Estimates, from a fitted model

ML-estimated bulk modulus K [GPa]
NdTiSi: 74
Ca3.35Pr0.6534Ho0.0066Bi3: 40.3
Ba₂Al₆O₁₁: 101
B0.5C0.5N0.67 (F-43m): 204
Nd₆Sb: 39.2
Fe₂Si₇: 146
ReAs: 182
CoK₂SO₅: 41.5
SbS: 26.8
Pr₄Mg₇Ge₆: 61
Tl₁.₈Cd₀.₂Cr₂O₇: 53
SbSe2: 29.6
HoCu₂Rh₂N: 170
InSe₀.₁₉₈Te₀.₇₉₂: 34.6
Ru₀.₉₈Co₀.₀₂O₂: 276
TePb2Cl6: 27.1